Estimated by a model fitted to DFT

1. c-elemental silicon, substitutional hydrogen atom adjacent to a substitutional antimony atom: ML-HSE06 E_bind for Fermi energy at the conduction band edge (> 0 is attractive) 0.97 eV
2. low quartz (silicon(IV) oxide), arsenic on the oxygen site adjacent to beryllium on the silicon site: ML-estimated HSE06 (remark: shallow levels aren't counted) (2-/3-) triple acceptor level above the valence band 6.3 eV
3. bulk 2H-tungsten(IV) selenide (No. 194), indium hopping between interstitial positions, 1+ charge state: estimated r2SCAN migration barrier 1.48 eV
4. α-gallium mononitride, gallium vacancy adjacent to an interstitial lithium atom: ML-HSE06 E_bind for (V_Ga–Li_i)′′ from V_Ga′′′ + Li_i^{•} (> 0 is attractive) 3.37 eV
5. cubic yttrium sesquioxide, tantalum on the yttrium site adjacent to zirconium on the yttrium site: ML-estimated HSE06 E_bind for Fermi energy at mid-gap (> 0 is attractive) -0.25 eV
6. zinc-blende carborundum, silver on the carbon site adjacent to an interstitial chromium atom: ML-predicted HSE06 (remark: shallow levels aren't counted) (0/-) acceptor level above the valence band 1.73 eV
7. HfZrO4 (Pc), La on Hf's site next to Sc on Hf's site, an ordered alloy: estimated HSE06 E_bind for (La_Hf–Sc_Hf)^{•} from La_Hf^{•} + Sc_Hf^{×} (> 0 is attractive) 1.07 eV
8. anatase titanium(IV) oxide (No. 141), nitrogen on the oxygen site adjacent to silicon on the titanium site: surrogate HSE06 (remark: shallow levels aren't counted) (7+/5+) transition level above the valence band 1.37 eV
9. zinc-blende indium monophosphide (No. 216), indium-vacancy-assisted migration of indium-site cadmium, 4- charge state: estimated r2SCAN migration barrier 1.82 eV
10. rhombohedral lithium metatantalate (No. 161), cobalt hopping between interstitial positions, 1+ charge state: ML-estimated r2SCAN migration barrier 1.34 eV
11. cubic diamond (carbon), interstitial chlorine atom adjacent to an interstitial hydrogen atom: ML-HSE06 (remark: shallow levels aren't counted) (0/-) acceptor level above the valence band 5.04 eV
12. wurtzite AlN (P63mc), vacancy of Al next to interstitial N: ML-estimated HSE06 (remark: shallow levels aren't counted) (3-/4-) transition level above the valence band 4.79 eV
13. bromellite (beryllium monoxide), fluorine on the oxygen site adjacent to strontium on the beryllium site: surrogate HSE06 E_bind for (F_O–Sr_Be)^{•} from F_O^{•} + Sr_Be^{×} (> 0 is attractive) 1 eV
14. red copper oxide (No. 224), boron on the copper site adjacent to an interstitial iron atom: ML-predicted HSE06 E_bind for (B_Cu–Fe_i)^{•} from B_Cu^{×} + Fe_i^{•} (> 0 is attractive) 0.86 eV
15. 2H-tungsten(IV) sulfide, boron on the tungsten site adjacent to an interstitial manganese atom: estimated HSE06 (remark: shallow levels aren't counted) (0/-) acceptor level above the valence band 0.74 eV
16. zinc-blende ZnSe (No. 216), bromine hopping between interstitial positions, 3+ charge state: ML-estimated r2SCAN migration barrier 1.01 eV